In place of calculations or measurements, all entries below give a machine-learned model's estimate of what the named method would yield. Some random noise has been added.

For one Y atom in place of a host Ga atom with a vacancy on the Ga sublattice as its nearest neighbour in wurtzite GaN, we find the ML-HSE06 association energy (energy released on pairing, with all species neutral) to be 0.89 eV.
Checked the ML-HSE06 defect-pair binding energy for Bi at a site normally held by N and one As atom in place of a host N atom in adjacent positions in the GaN (P63mc) lattice (remark: all defects neutral) and got 0.4 eV.
Going by ML-HSE06, the binding energy (cost of moving the two defects far apart, all species neutral) for the defect formed when the V_O defect captures Hf at an interstitial site in HfO2 (Pca21) should be about 0.73 eV.
In ML-HSE06, the defect-pair binding energy (all species neutral, positive for attraction) associated with Nb on the Zn sublattice paired with interstitial Mo at nearest-neighbour distance in ZnSe is 2.11 eV.
Modelling a pair of adjacent defects in GeO2 (P42/mnm) comprising the S_O substitutional defect and a single Ru atom replacing Ge (remark: all defects neutral) with ML-HSE06, one finds that the defect-pair binding energy is 1.4 eV.
System: the 1NN complex of the Ti interstitial with Cl on the N sublattice in cubic BN; functional: ML-HSE06; binding energy (neutral pair relative to its separate neutral parts, positive if bound): about 0.9 eV.
[ML-HSE06] The binding energy for an extra Sc atom between lattice sites next to one N atom in an interstitial position in InGaZnO4 (remark: all defects neutral) is 3.1 eV.
For a complex of the Ru-on-In substitution and the Al interstitial at nearest-neighbour separation in InGaAs2 (P-4m2), ML-HSE06 gives the pairing energy (isolated neutral defects minus neutral pair, positive if bound) as about 1.5 eV.
The ML-HSE06 data give the neutral binding energy (referenced to the two isolated neutral defects, positive if pairing is favoured) for the Au-on-C substitution next to substitutional La in C as 1.0 eV.
ML-HSE06 predicts the defect binding energy (pair and separate parts all uncharged, positive means bound) for the Br-on-O substitution as a nearest neighbour of Zn at a site normally held by Ti in TiO2 (P42/mnm) to be about 3.6 eV.
Density functional theory with ML-HSE06 puts the binding energy (cost of moving the two defects far apart, all species neutral) for the V_Sr defect and F substituting for O in adjacent positions in the tetragonal SrTiO3 lattice at 2.9 eV.
Entry for the 1NN complex of substitutional Bi on the O site with Bi at a site normally held by Be in wurtzite BeO: ML-HSE06 complex binding energy (sum of the two neutral formation energies minus that of the neutral pair) = 3.0 eV.
Modelling the O interstitial in the first coordination shell of Si substituting for La in rhombohedral LaAlO3 with ML-HSE06, one finds that the association energy (energy released on pairing, with all species neutral) is 5.6 eV.
